Estimated by a model fitted to DFT

Formula & Method & Work of separation [J m⁻²] \\
\hline
Ru(0001) [P6₃/mmc] deposited on BaNbO₃(110) [Pm-3m] & estimated r2SCAN+rVV10 & 1.93 \\